bilayer BaAsS2F was studied in ML-r2SCAN+rVV10 (remark: this method failed a lab check), where its work of separation equals 0.315 J/m².